MgSnSiO5 (space group #58) | ML-r2SCAN+rVV10 and HSE06 | total (electronic + ionic) dielectric constant 7.6
scheelite gadolinium vanadate | ML-r2SCAN meta-GGA | total (electronic + ionic) dielectric constant 16.2
CdSnF6 (space group R-3) | ML-PBEsol+U | total (electronic + ionic) dielectric constant 5.76
RaSr3Sn4O12 (space group I-4) | ML-r2SCAN+U, with HSE06's ε∞ | total (electronic + ionic) dielectric constant 18.6
TiV7Cu7Ag7O30 (space group #14) | ML-r2SCAN and HSE06 | total (electronic + ionic) dielectric constant 12.3
Ga5P3Se3 (space group #25) | ML-r2SCAN and r2SCAN+rVV10 | total (electronic + ionic) dielectric constant 11.1
lithium bismuth oxide (Li2BiO4) (space group #15) | ML-r2SCAN and HSE06 | total (electronic + ionic) dielectric constant 11.8
ZnP2Cl (space group C2) | ML-r2SCANh | total (electronic + ionic) dielectric constant 7.9
silver cadmium scandium fluoride (Ag2CdScF7) (space group #44) | ML-r2SCAN+U and HSE06 | total (electronic + ionic) dielectric constant 11.1
BaFO4 (space group I41/a) | ML-HSE06 hybrid DFT | total (electronic + ionic) dielectric constant 8.5
lutetium gallium nitride (LuGa3N4) (space group #8) | ML-r2SCANh | total (electronic + ionic) dielectric constant 10.9
DyBi2O4I (space group #35) | ML-r2SCAN and PBEsol | total (electronic + ionic) dielectric constant 26.3
Rb2Ba9PtI6O42 (space group #1) | ML-r2SCAN meta-GGA | total (electronic + ionic) dielectric constant 10.2
magnesium tungsten oxide (MgW2O6) (space group #12) | ML-HSE06 hybrid DFT | total (electronic + ionic) dielectric constant 19.0
lanthanum iridium oxide (La3IrO6) (space group #59) | ML-PBEsol+U | total (electronic + ionic) dielectric constant 19.2
titanium zirconium sulfide (TiZrS4) (space group #12) | ML-r2SCAN and r2SCAN+rVV10 | total (electronic + ionic) dielectric constant 100
KMg4Te4I (space group #198) | ML-r2SCAN and r2SCAN+rVV10 | total (electronic + ionic) dielectric constant 8.0
gadolinium chromite (space group #164) | ML-r2SCAN+U and HSE06 | total (electronic + ionic) dielectric constant 20.5
Hf3Ti4GeO16 (space group #13) | ML-r2SCAN0 | total (electronic + ionic) dielectric constant 27.4
Cu2CrSiS4 (space group #121) | ML-r2SCAN meta-GGA | total (electronic + ionic) dielectric constant 10.2
WTe2SO12 (space group #2) | ML-r2SCAN meta-GGA | total (electronic + ionic) dielectric constant 30.0
Ba4AlInB8H10 (space group Pca21) | ML-r2SCAN and r2SCAN+rVV10 | total (electronic + ionic) dielectric constant 11.7
KLa3GeTe3 (space group #214) | ML-r2SCAN and r2SCAN+rVV10 | total (electronic + ionic) dielectric constant 20.9
Ta3Sb(AsO4)6 (space group R3) | ML-r2SCAN meta-GGA | total (electronic + ionic) dielectric constant 15.9
Y2O2(O2) (space group #12) | ML-HSE06 hybrid DFT | total (electronic + ionic) dielectric constant 11.3
BaNiSb3O8 (space group #166) | ML-r2SCAN+U and HSE06 | total (electronic + ionic) dielectric constant 12.1
Ta2Ti2GeO11 (space group #194) | ML-r2SCAN meta-GGA | total (electronic + ionic) dielectric constant 40.3
InOCl (space group Pmmn) | ML-r2SCAN and r2SCAN+rVV10 | total (electronic + ionic) dielectric constant 7.2
cesium niobium telluride (CsNbTe2) (space group #194) | ML-r2SCAN and r2SCAN+rVV10 | total (electronic + ionic) dielectric constant 15.3
Ba3NaGdTa4O15 (space group #2) | ML-r2SCAN meta-GGA | total (electronic + ionic) dielectric constant 35.5
In2Ge6Se12S3 (space group I4/mmm) | ML-r2SCAN and r2SCAN+rVV10 | total (electronic + ionic) dielectric constant 7.7
ZnWO4 (space group Pmma) | ML-r2SCANh | total (electronic + ionic) dielectric constant 24.1